Surrogate-model predictions

ML-predicted r²SCAN+rVV10 run on Cu3Au (111)/YB6 (111) (remark: this method has passed no lab check, and failed one on pairs that react) finished: work of separation = 1.9 J/m²
ML-predicted r²SCAN+rVV10 run on P6/mmm ScB2(0001) on I41/a CaMoO4(101) (remark: this method failed a lab check: work of separation) finished: work of separation = 2.76 J/m²
ML-predicted r²SCAN+rVV10 run on body-centered cubic Mo (110) on top of rhombohedral YOF (01-12) (remark: this method failed a lab check: work of separation) finished: work of separation = 1.27 J/m²
ML-predicted r²SCAN+rVV10 run on tetragonal Mn2Au (110) on top of foordite SnNb2O6 (100) (remark: this method failed a lab check: work of separation) finished: work of separation = 0.99 J/m²